# ML estimates

crystal	symmetry	method	remark	result
CuPt2Si	Pnma	ML-r2SCAN	-	spectral reflectance R(λ) at 633 nm 54.3 %
NbFeAl6	P1	ML-r2SCAN	-	A^U 0.46
Sc3SiNiIr	Imm2	ML-r2SCAN	-	μ_0M_s 0.022 T
Cu3Au(111)/Ti-terminated 211 MAX-type Ti2AlC(0001) interface	-	ML-r2SCAN+rVV10	-	film–substrate separation 2.24 Å
Zn2MgBaO4	I-42m	ML-r2SCAN shifted to the HSE06 gap	-	long-wavelength index of refraction 1.89
BiYCaSe4	Pnma	ML-r2SCAN+rVV10	-	F_vib(298 K) -44 meV/atom
Ag2CoGeTe4	I-4	ML-r2SCAN+rVV10	-	elastic stiffness C13 45 GPa
orthorhombic ScAlO3(001) on orthorhombic Bi2SiO5(100), coincidence cell 2	-	ML-r2SCAN+rVV10	-	interface dipole potential step ΔV -0.37 eV
In3Sc2YTe6	C2/m	ML-r2SCAN+rVV10	-	highest zone-center longitudinal optical phonon frequency 226 cm⁻¹
CaBi2O4	Pmmn	ML-r2SCAN+U	-	F_vib(100 K) 47.2 meV/atom
TiScMnO5	Pbca	ML-r2SCAN+U	-	density of states effective mass for electrons 4.6 mₑ
interface between Mo5Si3 and SiGe(100)	-	ML-r2SCAN with HSE06 band edges	this method failed a lab check	barrier height ΦBp 0.31 eV